# Estimates from a network trained on simulations for real and hypothetical materials (not calculations)

compound, symmetry, system, theory, remark, result
cubic Mn3Si, No. 223, -, ML-r²SCAN, without LO-TO splitting, maximum zone-center phonon frequency (no LO-TO splitting) 355 cm⁻¹
Ba3Lu6Mg3ZnTeO19, Pnma, -, ML-r²SCAN, -, predicted E_g 3.6 eV
cubic Ba2SrMoO6, No. 225, (111) face, ML-r²SCAN, -, VBM depth below vacuum 3.1 eV
monoclinic Cs2LiScBr6, No. 7, -, ML-HSE06, -, predicted E_g 4.5 eV
Cu3Au(111)–1L tin monoxide interface, -, -, ML-r²SCAN+rVV10 with HSE06 band edges, this method failed a lab check, n-SBH 1.5 eV
SrCu2F8, I-4, -, ML-HSE06, -, ε_∞ 2.4
cubic K2Sn2Se3, No. 198, -, ML-rev-vdW-DF2, -, ΔH_f -0.8 eV/atom
trigonal InGaAl8Bi2Sb8, No. 156, 300 K, ML-r²SCAN, -, phonon thermal conductivity of the isotopically pure crystal 19 W/(m K)